Crystal & Space group & Case & Functional & Remark & Result \\
\hline
Cu3Ca on amorphous HfO2 with 2 O/nm² between them & - & - & ML-r2SCAN & a learned potential made the glass; this method failed a lab check & Φ$_{m}$,eff 3.6 eV \\
barium copper germanide BaCuGe & P$\bar{6}$m2 & (10$\bar{1}$2) surface & ML-r2SCAN & - & surface energy 0.7 J m⁻² \\
BaSr$_{2}$CuPd$_{2}$ intermetallic & Imma & (0 1 1) surface & ML-r2SCAN & - & surface energy 0.5 J m⁻² \\
LaFe$_{6}$Ni$_{2}$TlSb$_{24}$ & R$\bar{3}$ & - & ML-PBEsol & - & B$_{0}$ 99 GPa \\
melt-quenched amorphous SiNH (atomic ratio Si:N:H = 41:12:47, 2.101 g/cc) & - & - & ML-r2SCAN+rVV10 & a learned potential made the glass & E 75 GPa \\
melt-quenched amorphous Sr$_{0.48}$Si$_{0.43}$Al$_{0.09}$O$_{1.48}$ & - & - & ML-r2SCAN & a learned potential made the glass & predicted bandgap energy with band tails included 4.2 eV \\
iron molybdenum lead oxide Fe$_{22}$MoPbO$_{29}$ & P$\bar{1}$ & - & ML-r2SCAN & without LO-TO splitting & maximum zone-center phonon frequency (no LO-TO splitting) 622 cm-1 \\
β-(In$_{0.125}$Ga$_{0.875}$)$_{2}$O$_{3}$/β-(In$_{0.25}$Ga$_{0.75}$)$_{2}$O$_{3}$ heterojunction grown on β-Al$_{0.5}$In$_{0.5}$GaO$_{3}$($\bar{2}$01) & - & - & an ML model of a dielectric-dependent hybrid + spin-orbit coupling & this method failed a lab check & CBO (β-In$_{0.5}$Ga$_{1.5}$O$_{3}$ − β-In$_{0.25}$Ga$_{1.75}$O$_{3}$) 0.0 eV \\
Cs3Y2AtO6 & C2/m & - & ML-r2SCAN & - & formation energy from the elements -2.2 eV atom⁻¹ \\
chromium tantalum oxide CrTaO$_{4}$ & P2$_{1}$/c & - & ML-r2SCAN+U & - & electron band mass 1.0 m0 \\
ErSbO4 & P2/c & (011) surface & ML-r2SCAN & 4f levels left out & VBM depth below vacuum 6.8 eV \\
LiRh2Sb & Fm-3m & - & ML-r2SCAN & - & B$_{0}$ 163 GPa \\
melt-quenched amorphous Te$_{0.33}$Sb$_{0.27}$Se$_{0.22}$Si$_{0.18}$ & - & - & an ML model of a learned potential & - & mass per unit volume 4.7 g/cm3 \\
melt-quenched amorphous Zn$_{0.72}$Ca$_{0.18}$P$_{0.1}$O$_{1.15}$ & - & - & ML-r2SCAN & a learned potential made the glass & static relative permittivity 12 \\
GdMg16Bi3P4O4 & C2/m & - & ML-r2SCAN & without LO-TO splitting & maximum zone-center phonon frequency (no LO-TO splitting) 524 cm-1 \\
AuMo on amorphous Al2O3 & - & - & ML-r2SCAN & a learned potential made the glass; this method failed a lab check & Φ$_{m}$,eff 4.5 eV \\
Zn(0001)/tetragonal zirconia-type HfO$_{2}$(101) stack & - & - & ML-r2SCAN+rVV10 with HSE06 band edges & - & barrier height Φ$_{Bn}$ 2.0 eV \\
Si$_{12}$H$_{8}$N$_{6}$O$_{2}$Se$_{2}$ & P$\bar{1}$ & - & ML-r2SCAN+rVV10 & - & m$_{h}$* 1.6 m0 \\
Y8Al2Ge3Ir2Pd & P4/mmm & - & ML-r2SCAN & - & ħω_p 3.1 eV \\
a-Zn$_{0.5}$Zr$_{0.5}$O$_{1.09}$N$_{0.27}$ deposited on ML WS$_{2}$ & - & - & ML-r2SCAN with hybrid band edges & a learned potential made the glass; this method failed a lab check & CBO (Zn$_{0.5}$Zr$_{0.5}$O$_{1.09}$N$_{0.27}$ − WS$_{2}$) 1.5 eV \\
Cs$_{2}$Hf$_{3}$O$_{6}$(O$_{2}$) & Pmmn & - & ML-r2SCAN0 & - & low-frequency dielectric constant 9 \\
LuYGaSbO$_{7}$ & P4$_{1}$22 & - & ML-r2SCAN & - & predicted energy band gap 3.6 eV \\
Ba3CaGe2 & Ibam & - & ML-HSE06 & - & ε$_{∞}$ 14 \\
barium aluminum vanadium oxide BaAl$_{3}$V$_{7}$O$_{9}$ & P1 & - & ML-HSE06 & - & ε$_{∞}$ 8 \\